Estimates, from a fitted model

Columns: ML-estimated ΔH_f [eV/atom]; ML-estimated bulk modulus [GPa]; ML-estimated mean atomic volume [Å³]; ML-estimated shear modulus [GPa]
SbSCl is -0.62 24.3 25.1 13.0
Sb2TeO6 is -1.4 55 14.06 36.2
BaHBr3 is -1.8 18.9 29.4 8.2
Ga2ZnCs3F11 is -3.0 32.5 17.15 17.1
BaPr2SrS5 is -2.4 58 26.3 31.5
PtRb2Cl4 is -1.6 13.4 31.9 7.4
Ge2C6Cl4 is -0.06 11.3 21.2 6.9
InCl3 is -1.4 13.4 26.5 7.8
Sn4Bi2Se7 is -0.42 41.4 27.7 18.7
Cr2SiO4.2F1.8H0.09 is -2.8 132 10.41 87
MgKI3 is -1.5 15.8 37.0 8.1
CaH4CrO6 is -1.7 39.4 10.68 17.6
Tl2Ti3O9 is -2.4 167 11.91 64
Ca2Pr2Ge2W2O15 is -2.8 113 12.97 48.5
NiIn3Y is -0.48 79 21.3 37.7
AgTmCs2H6 is -0.35 24.0 17.55 13.8
Mn3Al2Ge3O12 is -2.4 172 10.37 85
Ba2AlClO3 is -3.2 69 18.79 33.4
ordered Ag2Se0.5S0.5 is -0.13 61 19.83 13.8
AuPO4 is -1.5 26.8 14.07 17.8
Rb4I2O9 (space group #194) is -1.2 30.5 18.75 14.5
Ni2Ga is -0.36 174 11.62 59
Cs2SiCl6 is -1.9 10.6 30.2 5.1
MoSc is -0.07 118 18.89 43.6
SbO is -1.2 37.7 18.10 24.8
GdPrO3 is -3.8 139 15.10 66
P2S3O12 (space group #14) is -1.7 18.8 13.65 13.5
K4O3 is -1.3 34.7 20.2 14.2
Hf0.9Ti0.1N0.8 is -1.8 240 12.50 144
Er6Dy2P2S17 is -1.9 74 20.9 34.3
Hf2MgCa2O7 is -3.6 151 12.31 90
LaO is -3.1 129 17.13 66